Estimates, from a fitted model

For each compound: ML-estimated lattice constant a [Å]; ML-estimated formation enthalpy per atom [eV per atom]
Eu0.99Sr0.01Al2 (No. 227) is 8.37 -0.44
Sr4SbIr3O12 (R-3m) is 6.049 -2.02
MnCrNiPdRh (No. 225) is 3.663 -0.22
FeSbPt5 (P4/mmm) is 3.962 -0.27
EuMn1.4Fe0.6P2 (No. 139) is 3.981 -0.96
Na6Cd16Co7 (Fm-3m) is 8.17 0.03
Ag2K2Se4Ti (No. 132) is 6.279 -0.98
Sr2MnZn2P2O2 (I4/mmm) is 4.002 -1.62
MnGa0.69Cr0.31O2 (No. 166) is 4.355 -2.03
Rb6CoSb2 (No. 189) is 8.83 -0.34
BaNd2Ge2 (No. 127) is 7.08 -0.82
AgSmBaH2O2 (No. 139) is 4.433 -1.83
NdMn0.52Co1.48Si2 (No. 139) is 4.000 -0.68
Sr2Be0.95Zn0.05N2 (No. 139) is 4.535 -0.90
Sr0.91La0.09CoO3 (No. 221) is 4.069 -2.05
LuGa4Co4 (No. 137) is 6.41 -0.42
Fe0.44Os8.56Se8 (No. 225) is 6.103 -0.11
SnMg (R-3m) is 3.896 -0.20
Mn3Cu0.2Pd0.8N0.92 (No. 221) is 3.942 -0.38
Zn3As2Co3MoO14 (No. 150) is 7.75 -1.63
double perovskite Cs2NaTbCl6 is 10.87 -2.50
PbZr0.93Ti0.07O3 (No. 161) is 5.345 -2.70
LiCuPb (No. 216) is 5.853 -0.16
Hf3Si2Ir5 (No. 127) is 7.64 -1.01
Rb2TiF6 (rubidium hexafluorotitanate(IV)) (No. 225) is 7.29 -3.43
GaCo3Te2 (No. 194) is 4.460 -0.23
Cr3Co3Cu3Pd (No. 225) is 4.061 0.03
NiAg (No. 141) is 3.055 0.15
K4MnI6 (P4/mnc) is 10.62 -1.44
Ge3O (No. 221) is 4.927 -0.46
Zr6NiTe2 (P-62m) is 7.77 -0.71
Er3In5O12 (Ia-3d) is 12.60 -2.70